compound & space group & method & hole-band spin splitting [meV] \\
\hline
triclinic AlAs$_{4}$F$_{5}$O$_{2}$Te$_{3}$ & P$\bar{1}$, #2 & ML-r2SCAN + spin-orbit coupling & 0.00 \\